Estimates, from a fitted model

# ML-estimated ionisation energy [eV]
LiCSN (R3m, #160) is 7.52
K3CeI6 is 4.97
H6PdCNCl3 is 6.69
WS3 is 6.29
GaNiH6C2Cl3 is 7.30
Bi3Br17Ge2 is 7.21
GeCl2 is 7.17
Mg2TbVSn2O10 is 7.93